Within ML-r2SCAN, Al3Ga11Co12Cu3Ni4 in Pmmn is found to have a plasma frequency of 3.1 eV.
Within ML-r2SCAN, CrMn3Pd12 in P4/mmm, #123 is found to have a plasma frequency of 4.2 eV.
Cu3Be8Zn in R3m was studied in ML-r2SCAN, where its plasma frequency equals 5.0 eV.
Within ML-r2SCAN, Sc6Mg2Se3S in C2/m, #12 is found to have a plasma frequency of 2.4 eV.
Ti3MnFeCoN in Fd-3m, #227 was studied in ML-r2SCAN, where its plasma frequency equals 2.0 eV.
Within ML-r2SCAN, YCo in Cmcm, #63 is found to have a plasma frequency of 1.8 eV.
Within ML-r2SCAN, PdGeTe4 in Fm-3 is found to have a plasma frequency of 3.8 eV.
Ti2Bi3Sb in Fmm2, #42 was studied in ML-r2SCAN, where its plasma frequency equals 2.0 eV.
Within ML-r2SCAN+rVV10, Cu2ZnTe3 in P2_1/m, #11 is found to have a plasma frequency of 3.6 eV.
Mg2PdPt2 in C2/c, #15 was studied in ML-r2SCAN, where its plasma frequency equals 4.3 eV.
CaLaSe2 in R-3m, #166 was studied in ML-r2SCAN+rVV10, where its plasma frequency equals 3.8 eV.
NbPd9Sn2 in P4/mmm, #123 was studied in ML-r2SCAN, where its plasma frequency equals 2.5 eV.
Within ML-r2SCAN, Co5Cu2N2 in P-1, #2 is found to have a plasma frequency of 2.2 eV.
Ca3Mg2In6Cu2Au4 in P-3m1, #164 was studied in ML-r2SCAN, where its plasma frequency equals 5.3 eV.
Os2Ir3Pd2 in R-3m was studied in ML-r2SCAN, where its plasma frequency equals 6.4 eV.
Ba3Sr3Sn6Pt4Rh2 in Cm, #8 was studied in ML-r2SCAN, where its plasma frequency equals 3.0 eV.
Within ML-r2SCAN, GeNbCr in Imma is found to have a plasma frequency of 2.0 eV.
TiRh5Ga4 in P4/mmm, #123 was studied in ML-r2SCAN, where its plasma frequency equals 3.9 eV.
CaZnCu in P4/nmm, #129 was studied in ML-r2SCAN, where its plasma frequency equals 5.5 eV.
Within ML-r2SCAN, Hf4ZnAl3 in P4/mmm, #123 is found to have a plasma frequency of 4.3 eV.
NaCuSi in P6_3/mmc, #194 was studied in ML-r2SCAN, where its plasma energy in r2SCAN equals 5.9 eV.
Within ML-r2SCAN, Sr3MgPt3 in Cmcm is found to have a plasma frequency of 3.1 eV.
Mg3In6Ga2 in Pmna, #53 was studied in ML-r2SCAN, where its plasma frequency equals 6.2 eV.
LaZn2Cu2PbAu6 in Cmcm was studied in ML-r2SCAN, where its plasma frequency equals 4.3 eV.